Learned estimates of DFT results

Calculations on a-Fe₆₀Ni₇Si₁₉Zr₁₄ with ML-r²SCAN (remark: a learned potential made the glass; the modulus is about 15% above a fully relaxed glass's) yield an E-modulus of 140 GPa.
With ML-r²SCAN, we obtain for melt-quenched amorphous B₅₁Ni₃₉W₁₀ (remark: a learned potential made the glass; the modulus is about 15% above a fully relaxed glass's) an E-modulus of 206 GPa.